Estimated by a model fitted to DFT

[estimated r2SCAN+rVV10] P4/mmm FePt(100) on a Fm3̄m MgO(100) substrate (remark: this method failed a lab check: work of separation): work of separation W_sep = 0.96 J m⁻²
[estimated r2SCAN+rVV10] Pm3̄m AuZn(100) on an I4/m Hf₅Te₄(110) substrate: work of separation W_sep = 1.43 J m⁻²
[estimated r2SCAN+rVV10] Fm3̄m NiSi₂(110) on a Pm3̄m TiTc(110) substrate: work of separation W_sep = 4.21 J m⁻²
[estimated r2SCAN+rVV10] C2/m Ni₃Sn₄(001) on a R3̄m CuAlO₂(011̄2) substrate (remark: this method failed a lab check: work of separation): work of separation W_sep = 0.9 J m⁻²
[estimated r2SCAN+rVV10] Pm3̄m HoHg(110) on a P6₃/mmc VP(101̄0) substrate: work of separation W_sep = 2.29 J m⁻²
[estimated r2SCAN+rVV10] Pm3̄m LaPd₃(111) on a P4bm Ba₂TiSi₂O₈(110) substrate (remark: this method failed a lab check: work of separation): work of separation W_sep = 1.72 J m⁻²
[estimated r2SCAN+rVV10] Pmc2₁ AlInN₂(110) [wurtzite (10-10)] on a R3̄ MgPSe₃(0001) substrate: work of separation W_sep = 0.51 J m⁻²
[estimated r2SCAN+rVV10] P6₃mc MoN(101̄0) on an Ibam SiS₂(010) substrate (remark: this method failed a lab check: work of separation): work of separation W_sep = 0.32 J m⁻²
[estimated r2SCAN+rVV10] Pbam Ti₉Se₂(010) on a R3̄m LiPb(101̄1) substrate: work of separation W_sep = 1.45 J m⁻²
[estimated r2SCAN+rVV10] Fd3̄m TiW(110) [bcc (110)] on a F4̄3m AlP(110) substrate (remark: this method failed a lab check: work of separation): work of separation W_sep = 2.7 J m⁻²
[estimated r2SCAN+rVV10] Fd3̄m LiGa(111) on a P6₃/mmc Nb₂GaC(0001) substrate: work of separation W_sep = 2.48 J m⁻²
[estimated r2SCAN+rVV10] Pmc21 AlInN2(110) [wurtzite (10-10)] on F-43m GaN(111)B: work of separation W_sep = 2.94 J m⁻²